Approximate values: calculated results with some random noise added.

With exchange and correlation described by approximate r2SCAN, the highest saddle-point energy for solute jumps for the yttrium–vacancy pair moving on the zirconium sublattice in tetragonal ZrO₂ (q = -5) (remark: r2SCAN's barrier changed by -0.88 eV from the smaller supercell to the larger, so it may not be converged in the cell's size; The guest and the vacancy have formal charges of one sign, so they may repel, and be kept together only by the definition; With this defect the whole of the smaller supercell can distort from the tetragonal structure, and fall in r2SCAN by 0.9 eV; The lowest form's or the saddle's largest moves, in the smaller cell and then in HSE06, add up to over 0.8 Å, so HSE06's value is less sure) is about 3.2 eV.
Approximate r2SCAN | the gold–vacancy pair moving on the tungsten sublattice in bcc W | solute–vacancy pair binding energy (negative = repulsive) | 0.9 eV
Evaluating the E_rel (lowest found at r = 5.45 Å, q = -1, zero at the nearest pair) for V_{Si}–B_{Si} in diamond cubic Si with approximate r2SCAN gives about 0.0 eV.
The value we adopt for the approximate PBE0 charge-state transition level (-/0) referenced to the VBM of C on Al's site next to Si on Al's site in α-Al2O3 (R-3c) is 5.73 eV.
Here the electron SBH shift for B substituting for Si in plane 4 (site 1, 4 Si neighbors) at the a-Co₀.₅₀Si₀.₅₀/Si interface, sample 3 is given by approximate HSE06+SOC as about 1.01 eV.
At the approximate PBE0 level, the charge-state transition level (0/+) referenced to the VBM for F on O's site next to N on O's site in HfO2 (Pca21) is about 2.02 eV.
For the charge-state transition level (3-/2-) referenced to the VBM for V_{O}–La_{Hf} in ordered Hf₀.₅Zr₀.₅O₂ (Pc, long-range-ordered alloy), the approximate HSE06 value is 4.66 eV.
Within the approximate r2SCAN approximation, the migration barrier for 3D diffusion for diffusion of interstitial arsenic in zinc blende GaP (q = -1) takes the value 1.1 eV.
Our approximate r2SCAN estimate of the binding energy of the complex (positive = bound) for (Ga_{Zr}-Ta_{Zr})′ formed from Ga_{Zr}′ + Ta_{Zr}× for Ta_{Zr}–Ga_{Zr} in baddeleyite (ZrO₂) is 0.67 eV.
For a system consisting of the Ga₀.₃₁₂₅Al₀.₆₈₇₅P/AlP heterojunction, strained to GaP (001), the approximate HSE06+SOC conduction band offset ΔEc (positive if lower in Al₀.₆₈₇₅Ga₀.₃₁₂₅P) is about -0.26 eV.
Evaluating the E_rel (lowest found at r = 4.33 Å, q = -2, zero at the nearest pair) for V_{Y}–F_{O} in C-type Y₂O₃ with approximate r2SCAN gives 0.6 eV.
The charge-state transition level (2-/-) under the CBM for Mg on Al's site next to N on O's site in alpha-Al2O3 (R-3c) (remark: Mg_Al–N_O(-2) is lower with its parts further apart), according to approximate HSE06, is about 4.22 eV.
Method: approximate HSE06; property: band line-up shift (GaAs minus Ge); structure: O_i at the GaAs/Ge(110) heterointerface (1.46 x 10^14 cm^-2); value: about 0.06 eV.
With exchange and correlation described by approximate r2SCAN, the charge-state transition level (-/0) referenced to the VBM for V_{N}–V_{Ga} in wurtzite GaN is 0.82 eV.
For Sr_{Zr}–Si_{Zr} in baddeleyite (ZrO₂), the binding energy of the complex (positive = bound) for (Si_{Zr}-Sr_{Zr})′′ formed from Si_{Zr}× + Sr_{Zr}′′ expected from approximate PBE0 is about 0.51 eV.
